Approximate values from a learned model for known or invented materials (not first-principles results)

[ML-r²SCAN] Co5Ir10Ru9 (P-3m1, trigonal): G = 192 GPa
[ML-r²SCAN] W (Im-3m), dilute Bi solute: impurity solution energy relative to its pure element = 3.99 eV
[an ML model of a dielectric-dependent hybrid+SOC] SrZrO3/PbTiO3 on a (001) SrTiO3 substrate (remark: this method failed a lab check): conduction band offset ΔEc (positive if lower in SrZrO3) = -1.96 eV
[ML-r2SCAN+U] Li2Be4Si4O13 (P-1), (001) surface: ionisation energy = 7.37 eV
[ML-r2SCAN with HSE06 band edges] PdGa–AlGaN2(10-10) interface (remark: this method failed a lab check): Schottky barrier height for electrons = 2.09 eV
[ML-r²SCAN] VH2–InGaP2(110) interface: energy per unit interface area = 1.04 J/m2
[ML-r²SCAN] Hf4Ge2AsS (P-6m2, hexagonal): G = 75 GPa
[ML-r²SCAN] amorphous SiO2/HfO2 stack with an oxide layer whose cations are 75% polonium and 25% holmium (remark: a learned potential made the glass; this method failed a lab check; the HfO2 is largely crystalline): ΔVt = -0.781 V
[ML-r2SCAN with HSE06's shift] amorphous 87.6SiO2–12.4In2O3 (mol%) (remark: a learned potential made the glass; this method failed a lab check): estimated Tauc band gap = 4.60 eV
[ML-r2SCANh] Ta2TiZn5In2Te8O6 (P1, triclinic): enthalpy of formation = -1.31 eV per atom
[ML-r²SCAN] fcc rhodium, dilute solid solution of tellurium: impurity solution energy relative to its pure element = 0.37 eV
[ML-r²SCAN] crystalline BeN deposited on a-Al2O3 (remark: a learned potential made the glass): work of separation W_sep without relaxation = 2.31 J/m2
[ML-r2SCAN+rVV10] I-42d AgGaS2(101) on Pnma Ca2Ge(100) (remark: this method failed a lab check): W_sep = 1.67 J/m2
[ML-HSE] Mg2NF (I4_1/amd, tetragonal), point defect V(F) (remark: further charges may be stable): (0/1-) charge transition level above the VBM = 3.09 eV
[ML-HSE06+SOC] In0.25Al0.75N/In0.0625Al0.6875Ga0.25N on Al0.1875Ga0.8125N(0001) (remark: this method failed a lab check): conduction band offset ΔEc (positive if lower in In0.25Al0.75N) = 0.58 eV
[ML-r²SCAN] WNi4–4H-SiC(000-1) interface: energy per unit interface area = 1.30 J/m2